ML-DFT-r2SCAN predicts that PtSrAs (P63/mmc, hexagonal) has a Fermi-level density of states of 0.66 per eV per atom.

ML-DFT-r2SCAN predicts that CuGeTe2O5 (R3, rhombohedral) (temperature: 300 K) has a median free path ℓ of the phonons that carry heat of 19.8 nm.

ML-DFT-r2SCAN gives Sc4Ca3O9 (Cmm2, orthorhombic) a highest longitudinal piezoelectric constant e of 0.76 C/m².

ML-DFT-r2SCAN predicts that amorphous Nb58B19Si23 (remark: a learned potential made the glass) has a mean bond length of 2.768 Å.